Surrogate-model predictions for real and hypothetical materials (not calculations).

With ML-r2SCAN meta-GGA, we obtain for amorphous yttrium-boron-selenium (21 at.% Y, 4 at.% B and 75 at.% Se) (remark: a learned potential made the glass) a ρ of 4.79 g cm⁻³. With an ML model of a learned potential, we obtain for amorphous Si/Ta-doped Al$_{2}$O$_{3}$ (12 cation % Si and 5 cation % Ta) a ρ of 3.21 g cm⁻³. Calculations on the Hf$_{5}$Ru$_{8}$In$_{5}$(201) surface in C2/m, No. 12 with ML-r2SCAN meta-GGA yield a surface energy σ of 1.70 J/m². With ML-r²SCAN+rVV10 with HSE06 band edges, we obtain for AgAlSe$_{2}$(101) [I-42d] on top of CaCrO$_{4}$(110) [I4$_{1}$/amd] an E$_{v}$(film) - E$_{v}$(substrate) of 2.80 eV. Calculations on La$_{5}$Ge$_{2}$Bi in I4/mcm, No. 140 with ML-r2SCAN meta-GGA yield a shear modulus of 25.0 GPa. With ML-r2SCAN meta-GGA, we obtain for the (110) orthorhombic Ra4CaSnSi8B4O28 surface in Fmm2 a surface energy σ of 1.00 J/m². Calculations on a largely disordered Pb$_{3}$Ir gate on a-HfO$_{2}$ with ML-r2SCAN meta-GGA (remark: a learned potential made the glass; this method failed a lab check) yield a gate electrode EWF of 4.14 eV. With ML-HSE06 hybrid DFT, we obtain for Mg$_{6}$IrO$_{8}$ in Fm-3m, No. 225 a predicted VBM–CBM gap of 1.60 eV. With ML-r²SCAN+rVV10, we obtain for $\mathrm{V_{F}}$ (q = 0) in C$_{6}$O$_{10}$N$_{10}$F$_{2}$ in P2$_{1}$/c, No. 14 (fluorine-rich environment) a formation energy of 3.61 eV. With ML-r²SCAN+U, we obtain for $\mathrm{V_{O}}$ (q = 0) in NaHg$_{2}$O$_{2}$ in P-1, No. 2 (oxygen-rich environment) a formation energy of 1.46 eV. Calculations on a film of V$_{3}$Sn(110) [Pm-3n] on Ba$_{2}$ZnN$_{2}$(101) [I4/mmm], lattice match 3 with ML-r²SCAN+rVV10 (remark: this method failed a lab check) yield a work of separation W$_{sep}$ of 2.64 J/m². With ML-r²SCAN+rVV10, we obtain for monolayer MoSSe (S side down) supported on TiTe$_{2}$ a work of adhesion W$_{adh}$ for rigid separation of 0.28 J/m². Calculations on sodium cerate in C2/m, No. 12 with ML-r2SCAN meta-GGA yield an electron effective mass of 47 m0. Calculations on BaSb$_{2}$Se$_{4}$ in P2$_{1}$/c, No. 14 with ML-r²SCAN+rVV10 yield an electron effective mass of 0.64 m0. Calculations on Fm-3m ZrB12(111) on F-43m InAs(111)A with ML-r²SCAN+rVV10 (remark: this method failed a lab check) yield a work of separation W$_{sep}$ of 1.91 J/m². Calculations on $\mathrm{V_{Ge}}$ (q = 0) in Ge$_{7}$ScN$_{8}$ in Fm-3m, No. 225 (germanium-rich environment) with ML-r2SCAN meta-GGA yield a formation energy of -0.72 eV. With ML-r²SCAN+rVV10 with HSE06 band edges, we obtain for Bi$_{2}$O$_{2}$Te(112) [I4/mmm] on top of CuGaS$_{2}$(101) [I-42d] an E$_{v}$(film) - E$_{v}$(substrate) of 0.33 eV. With ML-DFT (PBEsol), we obtain for Zr$_{5}$CuGa$_{3}$ in P6$_{3}$/mcm, No. 193 a shear modulus of 60 GPa. With an ML model of a learned potential, we obtain for amorphous Si66Al23La11 oxide a ρ of 2.78 g cm⁻³. With ML-r²SCAN+rVV10, we obtain for monolayer SnS2 on Al(110) a work of adhesion W$_{adh}$ for rigid separation of 7.56 J/m². Calculations on ScNi$_{2}$Ga in contact with c-BN(110) with ML-r²SCAN with HSE06 band edges (remark: this method failed a lab check) yield a Schottky barrier height for electrons of 2.75 eV. Calculations on the (010) surface of Y3N in Immm with ML-r²SCAN+D4 yield a workfunction of 3.01 eV. Calculations on KLiSi$_{10}$O$_{21}$ in P2/c, No. 13 with ML-r2SCAN meta-GGA yield an electron effective mass of 0.56 m0. Calculations on the V(110)–antifluorite-type Na$_{2}$O(111) interface with ML-r²SCAN+rVV10 with HSE06 band edges yield a Schottky barrier height for electrons of 2.32 eV.